| Formula | Symmetry | Case | Theory | Remark | Result |
|---|---|---|---|---|---|
| monoclinic GaBa2SiN | Cc, monoclinic | Ba vacancy, in the growth that favours it most | ML-r2SCAN+rVV10 with HSE06 band edges | further charges may be stable | defect formation energy E^f for a mid-gap Fermi level 2.77 eV |
| InGaSb (12.5% In)/AlGaSb (25% Al) heterostructure on CdSe(110) | - | - | ML-HSE06 with spin–orbit coupling | this method failed a lab check | barrier height for holes going from In0.125Ga0.875Sb to Al0.25Ga0.75Sb 0.16 eV |
| rhombohedral AlMgSiH | R-3m, rhombohedral | - | ML-DFT-HSE06 | - | predicted VBM–CBM gap 0.42 eV |
| In0.0625Al0.9375As0.4375P0.5625/InP heterostructure on GaSb(001) | - | - | ML-HSE06 with spin–orbit coupling | this method failed a lab check | barrier height for holes going from In0.0625Al0.9375As0.4375P0.5625 to InP 0.03 eV |